README: all listed values are machine-learned estimates of what the stated method would give and should not be cited as calculations or measurements. Some random noise has been added.

For a defect pair in monolayer WSe2 with Ni substituting for W next to Cr occupying one W site, the neutral binding energy (referenced to the two isolated neutral defects, positive if pairing is favoured) at the ML-HSE06 level of theory is about 1.1 eV.
What does ML-HSE06 give for the neutral-pair binding energy of substitutional H on the O site immediately neighbouring Bi at a site normally held by Sn in litharge-type SnO? 0.4 eV.
The short answer is that the ML-HSE06 pair binding energy for GaN (P63mc) containing S substituting for N and F on the N sublattice as nearest neighbours (remark: all defects neutral) is about 0.6 eV.
Note on monolayer MoTe2 containing a single Ga atom replacing Te and an adsorbed Sc atom as nearest neighbours: pair binding strength (energy by which the neutral pair lies below its separate neutral constituents) with ML-HSE06 is 0.9 eV.
Note on the 1NN complex of substitutional Cr on the Zn site with a single Ta atom replacing Ga in crystalline InGaZnO4, with Ga and Zn ordered in rows: pair binding energy (neutral charge states, negative if unbound) with ML-HSE06 is -0.3 eV.
The ML-HSE06 data give the defect-pair binding energy (all species neutral, positive for attraction) for O at an interstitial site paired with the Co-on-Hf substitution at nearest-neighbour distance in hafnon, HfSiO4 as 1.5 eV.
